# Surrogate-model predictions for real and hypothetical materials

Calculations on monoclinic EuThSi<sub>2</sub>O<sub>7</sub> (C2) with ML-r²SCAN + spin-orbit coupling yield a spin-orbit-induced spin splitting in the valence band of 8.8 meV. With ML-r²SCAN + spin-orbit coupling, we obtain for hexagonal Ca<sub>12</sub>HfZrO<sub>16</sub> (P6<sub>3</sub>/m) a spin-orbit-induced spin splitting in the valence band of 0.0 meV. With ML-r²SCAN + spin-orbit coupling, we obtain for tetragonal BaSr<sub>2</sub>SnSe<sub>4</sub> (P-4) a spin-orbit-induced spin splitting in the valence band of 4.3 meV. Calculations on orthorhombic Ca<sub>2</sub>CdSb<sub>2</sub> (Pnma) with ML-r²SCAN + spin-orbit coupling yield a spin-orbit-induced spin splitting in the valence band of 0.0 meV.